Na2TiCl4 in Pbam was studied in ML-HSE06, where its high-frequency dielectric constant ε∞ equals 2.75.
Cu2HgGeTeS3 in Cm was studied in ML-r²SCAN, where its electronic contribution to the dielectric constant from r2SCAN equals 12.0.
BaZrSi2O7 in C2 was studied in ML-HSE06, where its high-frequency dielectric constant ε∞ equals 3.12.
LiSnCuSiSe4 in I-4 was studied in ML-r²SCAN, where its electronic contribution to the dielectric constant from r2SCAN equals 9.0.
Within ML-HSE06, ScGeTaO6 in P42nm is found to have a high-frequency dielectric constant ε∞ of 4.34.
Within ML-r²SCAN, RbBe4(BO3)3 in Pnma is found to have a high-frequency dielectric constant ε∞ of 2.48.
Within ML-r2SCAN+U and HSE06, MnGa3Hg3Pd3O14 in P21/c is found to have a high-frequency dielectric constant ε∞ of 6.13.
Within ML-r²SCAN, NaPbI3 in P21/m is found to have an electronic contribution to the dielectric constant from r2SCAN of 4.49.